Properties predicted by machine learning for known or invented materials (not first-principles results)

With an ML model of the study of adsorption in HSE06 (starting from r2SCAN's structures), we obtain for Co₂Ni₂In (201) [#136] an adsorption energy of N by HSE06 of -0.12 eV.